These calculated values have been blurred a little, so none is exact

We ran approximate HSE06 on the nearest-neighbour configuration of interstitial F and the N_O substitutional defect in monoclinic ZrO2 (remark: N_O–F_i(+3) can rearrange into a lower defect; the host may rearrange around N_O–F_i(+3); N_O–F_i(0) can rearrange into a lower defect; N_O–F_i can rearrange into a lower defect) and found that its (+3/0) level measured from the valence band maximum is 2.13 eV.